{"formula": "lead hafnate (PbHfO₃)", "sg": "Pnma, no. 62", "case": "neutral oxygen vacancy, O-rich", "xc": "ML-hybrid DFT (HSE06)", "defect formation energy [eV]": 5.28}